Estimates from a network trained on simulations for known or invented materials (not calculations):

In3CrF6 in P4/mnc by ML-r2SCAN+U -> electron effective mass 0.57 mₑ
Sr$_{0.5}$Pb$_{0.5}$Zr$_{0.75}$Ti$_{0.25}$O$_3$/BaSnO$_3$ heterojunction on Sr$_{0.5}$Pb$_{0.5}$SnO$_3$(001) by an ML model of a dielectric-dependent hybrid with spin–orbit coupling (remark: this method failed a lab check) -> valence band offset of Sr$_{0.5}$Pb$_{0.5}$Zr$_{0.75}$Ti$_{0.25}$O$_3$ with respect to BaSnO$_3$ 1.43 eV
As$_2$SO$_6$ (001) [P2$_1$2$_1$2]/Te (10$\bar{1}$0) [P3$_1$21] junction by ML-r2SCAN+rVV10 with HSE06 band edges -> valence band offset of As$_2$SO$_6$ with respect to Te -3.10 eV
LuZnSi in P1 by ML-DFT (r2SCAN) -> estimated E$_g$ 0.00 eV
FrMo$_2$O$_5$ (010) surface in C2/m, no. 12 by ML-DFT (r2SCAN) -> workfunction 2.51 eV
SmU$_3$Ti$_4$O$_{12}$ in Im$\bar{3}$, no. 204, neutral $\mathrm{v_{O}}$ defect, O-rich limit by ML-r2SCAN+U -> formation enthalpy 6.45 eV
ScCoSi in Pnma, no. 62 by ML-DFT (PBEsol) -> room-temperature resistivity 66 μΩ·cm
stack of two InSSe$_3$ monolayers by ML-r2SCAN+rVV10 (remark: this method failed a lab check) -> energy per unit area required to separate the layers 0.273 J m-2
K$_x$Na$_{1-x}$TaO$_3$ (x = 0.5)/LaAl$_x$Y$_{1-x}$O$_3$ (x = 0.25) heterojunction on KTaO$_3$(001) by an ML model of a dielectric-dependent hybrid with spin–orbit coupling (remark: this method failed a lab check) -> conduction band offset of LaAl$_{0.25}$Y$_{0.75}$O$_3$ with respect to K$_{0.5}$Na$_{0.5}$TaO$_3$ 2.98 eV
amorphous Ge16Zr7Te58Si19 by ML-r2SCAN with HSE06's shift (remark: a learned potential made the glass; this method failed a lab check) -> estimated Tauc optical gap 0.88 eV
Be (0001)–LiNbO$_3$ (11$\bar{2}$0) interface by ML-r2SCAN+rVV10 with HSE06 band edges -> Schottky barrier to the conduction band 0.80 eV
BiMnO$_3$ (101) surface in P2$_1$/m, no. 11 by ML-DFT (r2SCAN) -> valence band maximum below the vacuum level 4.49 eV